Ba2Ti3O8 in C2/m / ML-hybrid DFT (HSE06) (remark: without LO-TO splitting) / top optical phonon: 700 cm⁻¹
Sc₅Se₄ in I4/m / ML-DFT (r2SCAN) (remark: without LO-TO splitting) / top optical phonon: 270 cm⁻¹
orthorhombic BaZnOS (011) covered by tetragonal ThOTe (001), lattice match 2 / ML-r2SCAN+rVV10 with HSE06 band edges / valence offset (film less substrate): -0.07 eV
ZnO (0001)/TiB interface / ML-r2SCAN with HSE06 band edges (remark: this method failed a lab check) / electron barrier: -0.65 eV
Rb₃TaF₈ in P6₃mc / ML-DFT (r2SCAN) (remark: without LO-TO splitting) / top optical phonon: 632 cm⁻¹
InP/AlAs0.25Sb0.75 on Zn0.6875Cd0.3125S(001) / ML-HSE06 + spin-orbit coupling (remark: this method failed a lab check) / electron barrier from the first layer into the second: 0.04 eV
Ir₂CuIn in I4/mmm / ML-DFT (r2SCAN) / energy of formation: 0.02 eV per atom
Ca₃ZnCl₈ in R3̄m / ML-r2SCAN+U+rVV10 / hole mass: 2.50 m_e